# Estimates from a network trained on simulations for known or invented materials (not simulated directly)

With ML-r2SCAN+rVV10, we obtain for CsTl2ClF2 [P21/m] an estimated band gap of 3.48 eV. With ML-r2SCAN+rVV10 with HSE06 band edges, we obtain for rhombohedral PdCoO2(01-12) on hexagonal BN(0001) (remark: this method failed a lab check) an electron barrier of 3.46 eV. With ML-r2SCAN+rVV10, we obtain for monolayer MoSSe (S side down) on Ni(111) a unrelaxed work of separation of 1.48 J/m². Calculations on fcc Au(111) on cubic InP(100) with ML-r2SCAN+rVV10 with HSE06 band edges (remark: this method failed a lab check) yield an electron barrier of 0.59 eV. With ML-r²SCAN, we obtain for Ga3Ni4V2 [Imm2] a plasma frequency of 2.41 eV. With ML-r2SCAN+rVV10 with HSE06 band edges, we obtain for Cr(110)/scheelite-structured BaWO4(001) an electron barrier of 1.50 eV. Calculations on monolayer WSi2N4 on MoSi2(110) with ML-r2SCAN+rVV10 with HSE06 band edges (remark: this method failed a lab check) yield an electron barrier of 0.83 eV. With ML-r2SCAN with HSE06 band edges, we obtain for Sc vacancy in ScTaO4 [C2/c] (in the growth that favours it most) (remark: further charges may be stable) a formation energy with Fermi level in mid gap of 1.68 eV. Calculations on Fr2ScSi4O10Cl [I4/m] with ML-r²SCAN yield a static dielectric constant of 7.3. With ML-r2SCAN with HSE06 band edges, we obtain for Au3In on GaAs(001) (remark: this method failed a lab check) an electron barrier of 0.82 eV. With ML-r²SCAN, we obtain for a dilute Ta solute in Pt [Fm-3m] a heat of solution from its element of -3.84 eV. With ML-QSGW, we obtain for K2SiTe4Zn [I-42m] an estimated band gap of 2.45 eV. With ML-HSE06 + SOC, we obtain for a GaSb0.625As0.375/AlAs heterostructure, pseudomorphic on InAs(001) (remark: this method failed a lab check) an electron barrier from the first layer into the second of 0.22 eV. With ML-GGA-PBEsol, we obtain for C2LaMgRh3 [Pmna] a shear modulus of 57 GPa. Calculations on a film of tetragonal Ti5Te4(110) on cubic C(111) with ML-r2SCAN+rVV10 (remark: this method failed a lab check) yield a work of separation of 3.15 J/m². Calculations on Sr(111)/Mo-ended cubic perovskite-structured SrMoO3(001) with ML-r2SCAN+rVV10 (remark: this method failed a lab check) yield a work of separation of 2.17 J/m². Calculations on an Ag interstitial in Gd12GeO20 [I23] with an ML model of the study of a defect (r2SCAN, against HSE06's band edges) (remark: further charges may be stable) yield a defect's formation energy in mid-gap, under the growth that favours it of 3.18 eV. Calculations on BaBeF4 [P21/c] with ML-r²SCAN (remark: without LO-TO splitting) yield a highest zone-center phonon frequency of 891 cm⁻¹. With ML-r2SCAN+rVV10, we obtain for CdSb2Sn [P-4m2] a formation energy of -0.03 eV per atom. With ML-r²SCAN, we obtain for CuLa4MnSe8 [F-43m] (remark: without LO-TO splitting) a highest zone-center phonon frequency of 204 cm⁻¹. Calculations on GaN2P [I-42d] with ML-r2SCANh (remark: without LO-TO splitting) yield a highest zone-center phonon frequency of 982 cm⁻¹. With ML-r2SCANh, we obtain for Al4GdHIn2OSe10 [P-1] an electronic permittivity of 5.40. With ML-HSE06 + SOC, we obtain for a GaSb0.8125As0.1875/In0.3125Al0.6875As0.75P0.25 heterostructure, pseudomorphic on GaSb(001) (remark: this method failed a lab check) an electron barrier from the first layer into the second of 0.20 eV. With an ML model of the study of a defect (r2SCAN+rVV10, against HSE06's band edges, with one trapped carrier's self-interaction removed), we obtain for a Ga-for-Te substitution in ordered CdTe0.25Se0.75 [Pmm2] (remark: further charges may be stable) a defect's formation energy in mid-gap, under the growth that favours it of 1.98 eV. Calculations on cubic TiRu(100) on monoclinic LaTaO4(001) with ML-r2SCAN+rVV10 with HSE06 band edges (remark: this method failed a lab check) yield an electron barrier of 0.90 eV. Calculations on Zn and Ni on each other's sites in ZnNiF4 [I4/mcm] (charge: 0) with ML-r²SCAN yield an energy to exchange two nearby atoms of 0.29 eV. With ML-r2SCAN with HSE06 band edges, we obtain for Ge on Ca's site in Ca3GeTe4 [Pmn21] (in the growth that favours it most) (remark: further charges may be stable) a formation energy with Fermi level in mid gap of 0.32 eV. Calculations on Y16Al15MoO48 [P-1] with ML-r²SCAN yield a mean electron effective mass of 8.5 electron masses. With ML-HSE06 + SOC, we obtain for a Hg0.3125Mg0.6875S0.75Se0.1875Te0.0625/Ga0.25In0.75P heterostructure, pseudomorphic on InP(001) (remark: this method failed a lab check) a hole barrier from the first layer into the second of -0.79 eV. Calculations on FeGe on ZnO(10-10) with ML-r2SCAN with HSE06 band edges (remark: this method failed a lab check) yield an electron barrier of -0.04 eV. Calculations on amorphous Ni96B4 oxynitride with 13% N with ML-r2SCAN+rVV10 (remark: a learned potential made the glass) yield a formation energy of -1.09 eV/atom. With an ML model of a learned potential, we obtain for amorphous As20S80 a density of 2.45 g/cm³.